- AgBe2InSe4 (Pmn21): an ML model of a calculation of effective masses (r²SCAN on HSE06's structure, without spin-orbit coupling) direction-averaged hole mass 0.75 m₀
- In2Y3O7 (R-3m), (0001) facet: ML-r2SCAN meta-GGA WF 3.90 eV
- P213 CoSi(100) on R-3m LiCoO2(10-14): ML-r²SCAN+rVV10 with HSE06 band edges (remark: this method failed a lab check) electron injection barrier 1.71 eV
- PbSi7P10 (P1), H interstitial (H_i): an ML model of the study of a defect (r²SCAN, against HSE06's band edges) (remark: further charges may be stable) ΔHf of the defect at EF = E_VBM + Eg/2 in its most favorable growth limit 0.64 eV
- Ba4Sr2Sc3Sb3O18 (P1), (001) facet: ML-r2SCAN meta-GGA specific surface energy 1.23 J m-2
- BiAgOTe (P4/nmm), (100) facet: ML-r2SCAN meta-GGA specific surface energy 0.43 J m-2
- V3Be in contact with amorphous ZrO2, with 7 interfacial O atoms per nm²: ML-r2SCAN meta-GGA (remark: a learned potential made the glass; this method failed a lab check) metal gate effective work function 4.07 eV
- Sr6Sb2AsP (P21/c), Ge dopant on a P site (GeP): ML-HSE06 hybrid DFT (remark: further charges may be stable) (0/−) level relative to the valence band maximum 0.80 eV